# Properties predicted by machine learning for possibly hypothetical materials

When triclinic C10H9LiINS [P-1, no. 2] is calculated with ML-r2SCAN+rVV10, the hole effective mass is 6.5 m_0.